* NiSi2(110) contact to 1L-GaTe: ML-r2SCAN+rVV10 work of separation without relaxation 0.34 J/m²